Surrogate-model predictions

Calculations on Pm-3m ScAl3(111) on Pmc21 ScAlN2(100) [wurtzite (11-20)] with estimated r2SCAN+rVV10 (remark: this method failed a lab check: work of separation) yield an ideal work of separation of 2.06 J m-2.
Calculations on monoclinic Pt6Si5 (001) deposited on hexagonal AuSn (10-10) with estimated r2SCAN+rVV10 yield an ideal work of separation of 1.84 J m-2.
With estimated r2SCAN+rVV10, we obtain for tetragonal FePt (001) deposited on hexagonal ZrNi3 (10-11) an ideal work of separation of 5.02 J m-2.
With estimated r2SCAN+rVV10, we obtain for Pbcn CaNb2O6(100) on P3121 Se(10-10) an ideal work of separation of 0.63 J m-2.
With estimated r2SCAN+rVV10, we obtain for cubic NiMnSb (110) deposited on tetragonal HfH2 (101) an ideal work of separation of 2.12 J m-2.
With estimated r2SCAN+rVV10, we obtain for Mg(0001) on Li2O(110) (antifluorite structure) (remark: this method failed a lab check: a work of adhesion's change between two substrates) an ideal work of separation of 0.77 J m-2.
With estimated r2SCAN+rVV10, we obtain for cubic LaCd (100) deposited on hexagonal NbN (10-10) an ideal work of separation of 2.9 J m-2.
With estimated r2SCAN+rVV10, we obtain for B-terminated ZrB2 (0001) with a Ti (0001) overlayer (remark: this method has passed no lab check, and failed one on pairs that react) an ideal work of separation of 7.07 J m-2.